Machine-learning estimates for possibly hypothetical materials (not simulated directly):

Q: What does ML-r2SCAN+rVV10 with HSE06 band edges give for a hexagonal BN(0001)/SnTe(100) junction?
A: The valence offset (film less substrate) is -2.70 eV.

Task: estimate the ML-r2SCAN+rVV10 with HSE06 band edges result for Pnma SrCaGe(001) on P41212 SiO2(101).
Answer: valence offset (film less substrate) 5.12 eV

Task: estimate the ML-r2SCAN+rVV10 with HSE06 band edges result for a cubic ZnS(110)/Ba5Sb4(100) junction.
Answer: valence offset (film less substrate) -1.72 eV

Task: estimate the ML-r2SCAN+rVV10 with HSE06 band edges result for a MgAl2C2(0001)/InPO4(010) junction.
Answer: valence offset (film less substrate) 3.14 eV

Task: estimate the ML-r2SCAN+rVV10 with HSE06 band edges result for P-3m1 AgScSe2(10-10) on P63/mmc MoTe2(0001).
Answer: valence offset (film less substrate) -0.51 eV

Q: What does ML-r2SCAN+rVV10 with HSE06 band edges give for P63/mmc SrIn2P2(0001) on I41/a SrMoO4(001)?
A: The valence offset (film less substrate) is 4.27 eV.

Q: What does ML-r2SCAN+rVV10 with HSE06 band edges give for a Na2S(111)/Bi2TeO5(100) junction?
A: The valence offset (film less substrate) is 0.66 eV.

Q: What does ML-r2SCAN+rVV10 with HSE06 band edges give for a CuGaO2(01-12)/Ge(111) junction, fit 2?
A: The valence offset (film less substrate) is -1.61 eV.

Q: What does ML-r2SCAN+rVV10 with HSE06 band edges give for a ZnCl2(100)/orthorhombic perovskite BaTiO3(100) junction?
A: The valence offset (film less substrate) is -0.16 eV.

Q: What does ML-r2SCAN+rVV10 with HSE06 band edges give for a SrCO3(001)/BaSb2O6(10-12) junction?
A: The valence offset (film less substrate) is 0.65 eV.

Task: estimate the ML-r2SCAN+rVV10 with HSE06 band edges result for a monoclinic Al2O3(100)/BaSnO3(100) junction, fit 3.
Answer: valence offset (film less substrate) -0.03 eV

Q: What does ML-r2SCAN+rVV10 with HSE06 band edges give for a BaSe3(001)/Si(100) junction?
A: The valence offset (film less substrate) is -0.61 eV.

Q: What does ML-r2SCAN+rVV10 with HSE06 band edges give for a Sr3V2O8(0001)/SiC2N4(110) junction?
A: The valence offset (film less substrate) is 1.38 eV.

Task: estimate the ML-r2SCAN+rVV10 with HSE06 band edges result for F-43m ZnTe(110) on Fd-3m Ge(100).
Answer: valence offset (film less substrate) -0.86 eV

Task: estimate the ML-r2SCAN+rVV10 with HSE06 band edges result for a SiC(110) [F-43m]/TiO2(112) [I41/amd] junction.
Answer: valence offset (film less substrate) 2.03 eV

Q: What does ML-r2SCAN+rVV10 with HSE06 band edges give for a BAs(110)/BaSnO3(100) junction?
A: The valence offset (film less substrate) is 2.37 eV.

Q: What does ML-r2SCAN+rVV10 with HSE06 band edges give for Fm-3m Li2S(110) on P21 AsS2(100)?
A: The valence offset (film less substrate) is -0.24 eV.

Task: estimate the ML-r2SCAN+rVV10 with HSE06 band edges result for a GeS(001)/PtN(100) [Fm-3m] junction.
Answer: valence offset (film less substrate) 0.07 eV

Q: What does ML-r2SCAN+rVV10 with HSE06 band edges give for Fddd RuGa2(111) on P63/mmc MoTe2(0001), fit 2?
A: The valence offset (film less substrate) is 1.09 eV.

Q: What does ML-r2SCAN+rVV10 with HSE06 band edges give for a Si3Ge(210) [diamond structure (310)]/HfSiO4(100) junction?
A: The valence offset (film less substrate) is 4.87 eV.

Q: What does ML-r2SCAN+rVV10 with HSE06 band edges give for a CaSe(100)/AlInP2(112) [zincblende (110)] junction?
A: The valence offset (film less substrate) is -0.32 eV.

Q: What does ML-r2SCAN+rVV10 with HSE06 band edges give for a BaSrTi2O6(110) [perovskite (100)]/CaO(100) junction?
A: The valence offset (film less substrate) is -0.07 eV.

Task: estimate the ML-r2SCAN+rVV10 with HSE06 band edges result for a Cu2ZnGeTe4(001)/InSb(100) junction, fit 2.
Answer: valence offset (film less substrate) -0.21 eV

Task: estimate the ML-r2SCAN+rVV10 with HSE06 band edges result for a BaZnO2(10-10)/KDyS2(0001) junction (remark: 4f levels left out).
Answer: valence offset (film less substrate) -0.61 eV